These calculated values have been blurred a little, so none is exact

## InP, -2 state of the Si_In–V_In complex, zinc-blende
approximate HSE06 results
migration enthalpy (in all three dimensions): 3.33 eV

## HfO2 [Pca21], Mg replacing a Hf atom paired with substitutional Ti on the Hf sublattice
approximate HSE06 results
remark: Mg_Hf–Ti_Hf(-4) may not be converged
binding energy (positive if they attract) (Mg_Hf(-2) + Ti_Hf(-2) → Mg_Hf–Ti_Hf(-4)): -0.28 eV